Estimates for ideal, clean interfaces

crystal, functional, remark, result
YH₂(110) on top of Nb₅Si₃(110), estimated r2SCAN+rVV10, -, work of separation per unit area 2.36 J m⁻²
ZrNi₃(101̄0) on top of YSe(100), estimated r2SCAN+rVV10, -, work of separation per unit area 2.25 J m⁻²
Li(110) on top of HoRh(111), estimated r2SCAN+rVV10, -, work of separation per unit area 2.05 J m⁻²
CoPt(101) on top of LaCuO₃(112̄0), estimated r2SCAN+rVV10, -, work of separation per unit area 2.31 J m⁻²
cubic HfO₂(111) on top of BaZrO₃(100), estimated r2SCAN+rVV10, -, work of separation per unit area 1.47 J m⁻²
SrTe(100) on top of ZnO(101̄0), estimated r2SCAN+rVV10, -, work of separation per unit area 0.88 J m⁻²
VB(111) on top of Fe₃C(010), estimated r2SCAN+rVV10, -, work of separation per unit area 5.4 J m⁻²
Ga(010) on PtCoO2(01−12) (delafossite structure), estimated r2SCAN+rVV10, "this method has passed no lab check, and failed one on pairs that react", interface separation energy 2.26 J m⁻²
P41212 SiO2(101) on R-3c NaNO3(0001), estimated r2SCAN+rVV10, -, work of separation per unit area 1.47 J m⁻²
Fddd TiSi2(001) on I41/amd BaCu2O2(001), estimated r2SCAN+rVV10, this method failed a lab check: work of separation, work of separation per unit area 2.03 J m⁻²
Pd₂Si(0001)/Pt(001) interface, estimated r2SCAN+rVV10, "this method has passed no lab check, and failed one on pairs that react", interface separation energy 3.85 J m⁻²
Ra(110) on top of NbB(001), estimated r2SCAN+rVV10, -, work of separation per unit area 1.56 J m⁻²